Estimates, from a fitted model

For each compound: ML-estimated melting point [kelvins]; ML-estimated formation enthalpy [eV/atom]; ML-estimated volume per atom V₀ [Å³]
scandium(III) selenide is 1813, -1.91, 23.9
Er₂NCl₃ is 1346, -2.44, 22.3
LaO₃ is 1647, -2.44, 13.53
BrO (space group Aea2) is 254, -0.06, 22.4
Cs₃SmCl₆ is 1111, -2.46, 38.9
Zn₃P₂Se₈ is 994, -0.46, 24.3
MgMn (space group No. 221) is 1215, 0.01, 17.50
TlCoO₃ (space group No. 57) is 1275, -1.05, 11.06
Ni₂S is 1208, -0.37, 12.52
Ag₂Mo₂S₇ is 932, -0.44, 20.4
Hf0.6In0.4S is 1576, -1.41, 21.4
CaF12Sb2 is 624, -2.74, 14.76
potassium metagermanate is 1267, -2.08, 17.18
chlorine monoxide is 157, -0.15, 21.2
Ce₂₆Ru₈Mg₉ is 886, -0.27, 27.8
CeLi8S6 is 1371, -1.65, 17.40
Fe3As2Se2 is 1118, -0.31, 16.04
CsEuI3 is 933, -1.85, 48.5
AgYCl₄ is 767, -1.96, 25.6
YGa₃H₁₂ is 355, -0.05, 13.46
europium(II) bromide is 1044, -2.38, 31.8
Rh₀.₈Pt₀.₂ is 2051, 0.01, 14.01
CuSi₂S₂N₂ is 1232, -0.74, 16.00
Al₀.₀₅Ga₁.₉₅O₃ is 1921, -2.29, 10.42